# Approximate values from a learned model for materials that may not exist (not calculations)

SrCO3 in P21, (001) surface / ML-r²SCAN / surface energy σ 0.5 J/m2
YNb2C3 in C2/m, (001) surface / ML-r²SCAN / surface energy σ 2.2 J/m2
ThLa4O8 in Pnma, (100)-oriented surface / ML-r²SCAN / surface energy σ 0.9 J/m2
CaRuGa2 in Pnma, (100)-oriented surface / ML-r²SCAN / surface energy σ 1.1 J/m2
Be3Sb2P4 in R3m, (11-20)-oriented surface / ML-r2SCAN+rVV10 / surface energy σ 0.9 J/m2
YTi2 in P6/mmm, (11-20) surface / ML-r²SCAN / surface energy σ 1.4 J/m2
Ru2InSb5 in Pmn21, (210) surface / ML-r²SCAN / surface energy σ 0.9 J/m2
ScFe(RuO3)(SeO3) in R3, (10-17) surface / ML-r2SCAN+U / surface energy σ 0.9 J/m2